None of the values below was calculated or measured; each is a machine-learned estimate of what the named method would yield. Some random noise has been added.

According to surrogate HSE06, the E_bind (neutral pair from neutral constituents, positive if bound) for the F_i-Mn_Si complex in zinc-blende SiGe (an ordered alloy) equals about 1.2 eV.
Going by surrogate HSE06, the E_b for neutral defects (energy cost of separating the pair) for a Cu_Ge-Cr_i pair in zinc-blende Si0.5Ge0.5 (#216, alloy in an ordered configuration) should be 2.2 eV.
At the surrogate HSE06 level, the binding energy (positive if they attract) (between neutral defects) for Ni on Si's site next to interstitial Ti in diamond cubic Si (Fd-3m) is 2.0 eV.
Method: surrogate HSE06; property: complex binding energy for neutral defects (positive means attraction); structure: Zr at a substitutional site next to Be at a substitutional site in diamond cubic Si; value: 1.25 eV.
Surrogate HSE06 puts the binding energy (positive means attraction) for neutral defects for Nb_i-Re_Si in Si at 2.3 eV.
As for a complex of one vacancy and one Be and one As on adjoining lattice sites in α-germanium, the total binding energy (neutral cluster relative to all its separate neutral parts, positive if bound) with surrogate HSE06 comes out at 2.3 eV.
The short answer is that the surrogate HSE06 association energy (neutral defects, positive = bound) for the Co_Si–Pd_Ge pair in zinc-blende Si₀.₅Ge₀.₅ (an ordered alloy) is 0.37 eV.
Property: incremental interstitial binding energy; system: the vacancy-centred P4V cluster in elemental silicon (Si) after capturing an interstitial niobium atom (remark: all defects neutral); surrogate HSE06 value: 1.6 eV.
If you need the binding energy (positive if they attract) (between neutral defects) for a Mo substitutional next to a B substitutional (Mo_Ge–B_Ge) in α-Ge, surrogate HSE06 gives about 0.4 eV.
Based on surrogate HSE06, the overall binding energy for the dopant-decorated vacancy BeSn3V in Si (remark: all defects neutral) is estimated at 4.3 eV.
The surrogate HSE06 result for the binding energy (positive if they attract) (between neutral defects) of nickel at a substitutional site neighboring interstitial nitrogen (Ni_Si–N_i) in Si is 1.43 eV.
As for Nb on Si's site next to Sc on Ge's site in zinc-blende SiGe (F-43m, an ordered alloy), the binding energy of the complex (> 0 is attractive) for neutral pair from neutral constituents with surrogate HSE06 comes out at 3.3 eV.
Result for interstitial Na next to interstitial Nb in diamond cubic Si (Fd-3m), surrogate HSE06 level, binding energy (positive if they attract) (between neutral defects): about 0.96 eV.
The surrogate HSE06 number for the E<sub>bind</sub> (positive if bound) for neutral pair from neutral constituents of the (H<sub>i</sub> + Mn<sub>i</sub>) complex in zinc blende SiGe (an ordered alloy) is 1.7 eV.
The value we adopt for the surrogate HSE06 binding energy of the complex for neutral defects (energy cost of separating the pair) of a Nb interstitial defect complexed with a Fe interstitial defect (Nb_i–Fe_i) in zinc-blende SiGe (No. 216, alloy with ordered site occupancy) is 1.2 eV.
When a silver–zinc defect pair ($\mathrm{Ag_{Ge}}$–$\mathrm{Zn_{i}}$) in zincblende Si$_{0.5}$Ge$_{0.5}$ (ordered alloy) is treated with surrogate HSE06, the association energy (neutral defects, energy released on pairing) is 1.8 eV.
